# Predictions of a model fitted to DFT for known or invented materials (not simulated directly)

| formula | functional | remark | valence band offset of ZnS0.4375Te0.5625 with respect to InP [eV] |
|---|---|---|---|
| ZnSTe (Te fraction 0.5625)/InP heterostructure, pseudomorphic on ZnSe(001) | ML-HSE06 + spin-orbit coupling | this method failed a lab check | 0.07 |